Calculated results with some random noise added

beta-Si3N4, complex of the Si-on-N substitution and O on the N sublattice at nearest-neighbour separation / approximate HSE06 / depth of the -1/-2 level below the CBM: 1.37 eV
diamond, Sn on C's site next to interstitial C / approximate HSE06 (remark: Sn_C–C_i(+1) may not be converged; Sn_C–C_i(0) may not be converged) / transition level below conduction band (+1/0): 4.04 eV
4H-SiC, aluminum at a silicon site / approximate HSE06 / transition level below conduction band (0/-1): 3.05 eV
θ-Al2O3, F occupying one O site paired with a single Hf atom replacing Al at nearest-neighbour distance / approximate HSE06 / +2/0 thermodynamic level below the CBM: 1.82 eV